Estimates for ideal, clean interfaces

{"formula": "cubic SrMg (100) with a hexagonal Ho (10-10) overlayer", "xc": "surrogate r2SCAN+rVV10", "work of separation (WoS) [J/m2]": 1.72}
{"formula": "orthorhombic Pd2B (101) with an orthorhombic CaTi2O4 (001) overlayer", "xc": "surrogate r2SCAN+rVV10", "work of separation (WoS) [J/m2]": 2.07}
{"formula": "Fm-3m Ni(110) on Pnma ScAlO3(100)", "xc": "surrogate r2SCAN+rVV10", "remark": "this method failed a lab check: work of separation", "work of separation (WoS) [J/m2]": 2.03}
{"formula": "orthorhombic Sc2S3 (001) with a NaCl-type LiI (110) overlayer", "xc": "surrogate r2SCAN+rVV10", "work of separation (WoS) [J/m2]": 0.44}
{"formula": "chalcopyrite-type CuPN2 (110) with a cubic Fe4N (100) overlayer", "xc": "surrogate r2SCAN+rVV10", "remark": "this method failed a lab check: work of separation", "work of separation (WoS) [J/m2]": 3.28}
{"formula": "I-42d CuBS2(101) on Fm-3m MgS(100)", "xc": "surrogate r2SCAN+rVV10", "work of separation (WoS) [J/m2]": 0.6}
{"formula": "orthorhombic AuSn4 (110) with an orthorhombic IrGe (001) overlayer", "xc": "surrogate r2SCAN+rVV10", "work of separation (WoS) [J/m2]": 1.99}
{"formula": "α-Ti2Se (110) with a cubic V3Ge (110) overlayer", "xc": "surrogate r2SCAN+rVV10", "work of separation (WoS) [J/m2]": 3.98}
{"formula": "Fm-3m Ag(111) on P63/mmc MnTe(10-10)", "xc": "surrogate r2SCAN+rVV10", "remark": "this method failed a lab check: work of separation", "work of separation (WoS) [J/m2]": 0.79}
{"formula": "rhombohedral SrCN2 (01-12) with a cubic LiZn (100) overlayer", "xc": "surrogate r2SCAN+rVV10", "remark": "this method failed a lab check: work of separation", "work of separation (WoS) [J/m2]": 0.63}
{"formula": "WC-type ZrTe (10-10) with a hexagonal WC (10-11) overlayer", "xc": "surrogate r2SCAN+rVV10", "work of separation (WoS) [J/m2]": 1.68}
{"formula": "Mo(110) on ReB2(10−10) (rhenium diboride structure)", "xc": "surrogate r2SCAN+rVV10", "remark": "this method has passed no lab check, and failed one on pairs that react", "interfacial cleavage energy [J/m2]": 5.61}
{"formula": "Rh (111) bonded to wolframite-structured InTaO4 (010)", "xc": "surrogate r2SCAN+rVV10", "remark": "this method failed a lab check: a work of adhesion's change between two substrates", "interfacial cleavage energy [J/m2]": 1.54}
{"formula": "NiAl (110) bonded to paratellurite-structured TeO2 (101)", "xc": "surrogate r2SCAN+rVV10", "remark": "this method failed a lab check: a work of adhesion's change between two substrates", "interfacial cleavage energy [J/m2]": 0.88}
{"formula": "hexagonal InGaO3 (0001) with a cubic RbBr (100) overlayer", "xc": "surrogate r2SCAN+rVV10", "work of separation (WoS) [J/m2]": 0.25}
{"formula": "orthorhombic Fe3Al2Si4 (001) with a face-centered cubic Pb (111) overlayer", "xc": "surrogate r2SCAN+rVV10", "work of separation (WoS) [J/m2]": 2.1}